Estimated by a model fitted to DFT

crystal  theory  remark  W_sep [J m-2]
CuPd(110) on top of N-terminated tungsten carbide-type TaN(101̄2)  estimated r2SCAN+rVV10  this method has passed no lab check, and failed one on pairs that react  2.14
Fddd TiGe2(111) on P21/c TaON(100)  estimated r2SCAN+rVV10  this method failed a lab check: work of separation  1.46
film of GaN(110) (F4̄3m) on La₂O₃(110) (Ia3̄)  estimated r2SCAN+rVV10  -  1.39
P63/mmc Ti3AlC2(0001) on Pm-3m NdZn(111)  estimated r2SCAN+rVV10  -  3.21
Na(110) on top of Ta-terminated Ta₂N(0001)  estimated r2SCAN+rVV10  this method has passed no lab check, and failed one on pairs that react  1.61
film of Sn(101) (I4₁/amd) on InF₃(011̄2) (R3̄c)  estimated r2SCAN+rVV10  this method failed a lab check: work of separation  0.77
film of Nb₅Se₄(110) (I4/m) on Ca(111) (Fm3̄m)  estimated r2SCAN+rVV10  -  1.43
film of MoN(101̄0) (P6₃mc) on BaNbO₃(100) (Pm3̄m)  estimated r2SCAN+rVV10  -  2.77